# Properties predicted by machine learning for possibly hypothetical materials (not first-principles results)

We ran ML-r²SCAN on Rh2Sc3 (P4/mmm) and found that its Ranganathan–Ostoja-Starzewski anisotropy index is 0.219.

When Rb2BaPaSe4 (P2/m) is calculated with ML-r2SCAN+rVV10, the Ranganathan–Ostoja-Starzewski anisotropy index is 1.26.